Surrogate-model predictions

According to ML-hybrid DFT (HSE06), the complex formed by a barium-for-zirconium substitution and a fluorine-for-oxygen substitution in monoclinic ZrO2 (remark: shallow levels aren't counted) has a (1+/1-) charge transition level above the VBM of 1.44 eV.
According to ML-predicted hybrid DFT (HSE06), the complex formed by a substitutional potassium atom and a substitutional phosphorus atom in diamond (C) (remark: shallow levels aren't counted) has a (2+/1+) charge transition level above the VBM of 0.24 eV.